These calculated values have been blurred a little, so none is exact

{"compound": "SnO2", "space_group": "P42/mnm", "system": "Cu(i)^+1, rutile", "method": "approximate r2SCAN", "long-range migration barrier (along [0 0 1]) [eV]": 0.21}
{"compound": "h-BN", "space_group": "P63/mmc", "system": "beryllium on the boron site beside beryllium in place of one boron atom", "method": "approximate HSE06", "energy of the -1/-2 transition above the valence band top [eV]": 2.67}